Estimates from a network trained on simulations for real and hypothetical materials (not simulated directly).

crystal, space group, system, method, remark, result
Ni(100) [Fm-3m]/Si(100) [Fd-3m] interface, -, -, ML-r²SCAN+rVV10 with HSE06 band edges, this method failed a lab check, Schottky barrier Φ_n 0.65 eV
Si0.39Al0.24Ti0.22Y0.15O1.18N0.42 glass, -, -, an ML model of a learned potential, -, mass density ρ_m 3.44 g/cc
tetragonal Sn, I4_1/amd, isolated Ti impurity, ML-r2SCAN, -, impurity solution energy relative to its pure element 0.63 eV
Dy2Zn4Ga2Cu2Se11, I41/amd, -, ML-GW (G0W0 from HSE06), 4f levels left out, predicted VBM–CBM gap 2.00 eV